Q: What does ML-r²SCAN give for K2PdNiO4 (Amm2)?
A: The electron effective mass m* is 3.5 mₑ.

Task: estimate the ML-r²SCAN+rVV10 result for amorphous Ga8Te60S32 (remark: a learned potential made the glass).
Answer: ΔE_f -0.04 eV per atom